All results below come from a machine-learned surrogate that estimates what the named method would give; none is a calculation or measurement. Some random noise has been added.

Applied to Pt(001) on monoclinic tungsten trioxide-type WO3(010) with 1.3e15 Zr atoms per square centimetre trapped beneath the film (remark: this method failed a lab check: a work of adhesion's change between two substrates), ML-estimated r2SCAN+rVV10 gives the work of separation as about 3.5 J/m2.
Checked the ML-estimated HSE06 defect-pair binding energy for a defect pair in rhombohedral LaAlO3 with one vanadium atom in place of a host Al atom next to a single Sc interstitial (remark: all defects neutral) and got 1.42 eV.
[ML-estimated r2SCAN+rVV10] The work of separation after relaxation for the Cr(110)/TaN-ended TaN(11-21) (ε-TaN structure) junction incorporating 4.3 S atoms per square nanometre (remark: this method has passed no lab check, and failed one on pairs that react) is 1.68 J/m².
Within ML-estimated r2SCAN+rVV10, the relaxed work of separation (cost per unit area of detaching the film, with the impurity on the more favourable face) for Ga(010) on Sr-ended cubic perovskite-type SrVO3(001) with 0.62 ML of H where the two meet (remark: this method has passed no lab check, and failed one on pairs that react) comes to 0.91 J/m².
In ML-estimated HSE06, the pair stabilization energy (energy saved by combining two neutral defects into a neutral complex) associated with the nearest-neighbour pair of the Hf-on-Si substitution and the Pt_i defect in Si (Fd-3m) is 2.3 eV.
As for Ba on a host lattice site adjacent to Mg at a site normally held by Ge in Ge (Fd-3m), the neutral-pair binding energy with ML-estimated HSE06 comes out at 2.2 eV.
In the case of a single Sn atom replacing Si at the interface of Si(001) with an overlayer of ScGa2 (remark: an idealized interface), the bulk-to-interface transfer energy (dopant energy at the best interface site minus that in the semiconductor) from ML-estimated r2SCAN is about -0.6 eV.
For a system consisting of an extra Cl atom between lattice sites in the first coordination shell of one Fe atom in place of a host Zn atom in zinc-blende ZnTe, the ML-estimated HSE06 pair binding strength (energy by which the neutral pair lies below its separate neutral constituents) is about 2.97 eV.
For reference, the ML-estimated HSE06 neutral-state binding energy for a substitutional In atom and the C-on-Si substitution side by side in silicon is 0.9 eV.
Modelling C on a host lattice site at an interface site in the WSi2/Ge(001) stack (remark: an idealized interface) with ML-estimated r2SCAN, one finds that the interface segregation energy is -1.5 eV.
With the ML-estimated HSE06 functional, the defect-pair binding energy for a single Pt interstitial as a nearest neighbour of Ga occupying one Sn site in rutile SnO2 (remark: all defects neutral) works out to 3.60 eV.
In ML-estimated r2SCAN, the work of separation after relaxation associated with Ag(111) on IrO2(100) (rutile structure) with a sheet density of 9.9e14 S atoms per cm² trapped beneath the film (remark: not checked against measurements) is about 0.2 J/m².
ML-estimated HSE06 puts the neutral-state binding energy for SiGe, ordered as zinc blende (the real alloy is random) containing Ba on the Ge sublattice and Ba occupying one Si site as nearest neighbours at about 2.40 eV.
For a system consisting of the interface between TiN(001) and TiSi-ended Ti5Si3(0001) (Mn5Si3 structure) containing an amount of F equivalent to 0.17 ML (remark: not checked against measurements), the ML-estimated r2SCAN relaxed adhesion energy (work per area to split the interface, minimized over which surface keeps the impurity) is 0.6 J/m².
